Ca2GdScO5 (space group C2/m); ML-r2SCAN; predicted E_gap 3.7 eV
C3CuRe2Ti2 (space group P6_3/mmc); ML-r2SCAN; formation energy per atom -0.4 eV/atom